Estimates, from a fitted model

For each compound: ML-estimated isotropic shear modulus [gigapascals]; ML-estimated atomic volume [Å³]; ML-estimated thermal expansion coefficient [10⁻⁶ K⁻¹]
Mg1.9Co0.1Si0.49Sn0.5Bi0.01 (Fm-3m): 37.7, 22.0, 16
H12C20Se2I3N11: 5.7, 13.79, 28
TmSb2: 31.9, 26.4, 13
SbP: 28.2, 23.9, 10
VGa8Fe: 62, 16.95, 13
V1.98Zr0.02O5: 37.5, 12.83, 16
Sr5AgRh2: 13.4, 32.0, 21
ScTi2Al4: 72, 17.03, 12
Ti8.07Ni4.93 (R-3m): 55, 14.52, 11
Mn2AlSi2: 89, 12.79, 12
Ti2.73Ta2.27AlC4: 146, 11.98, 8
SrLa2Sm2O7: 58, 15.97, 11
CaMoIn: 35.2, 23.4, 13
chlorine monofluoride (ClF): 4.94, 20.0, 43
Ta2Al0.94Ag0.06C: 116, 14.15, 7.7